crystal	space group	method	remark	result
Ta6NbMo	Cmmm, orthorhombic	ML-r2SCAN	probably metallic, and in good metals electrons carry most of the heat	minimum lattice thermal conductivity 0.690 W/(m K)
Sr2Sc2Si2O	I4/mmm	ML-r2SCAN	-	daylight through a 10 nm film 37.3 %